ML estimates for possibly hypothetical materials (not calculations)

[ML-DFT-HSE06] Sr2MoO5 (space group P1, no. 1): electronic part of the relative permittivity (ε_el) = 3.19
[ML-DFT-HSE06] LiSn(HPO4)F (space group Pnma, no. 62): electronic part of the relative permittivity (ε_el) = 2.95
[ML-DFT-r2SCAN] BeBAsTe (space group P222_1, no. 17): electronic contribution to the dielectric constant from r2SCAN = 9.1
[ML-DFT-r2SCAN] K2ZrV2O8 (space group C2/m): electronic part of the relative permittivity (ε_el) = 3.39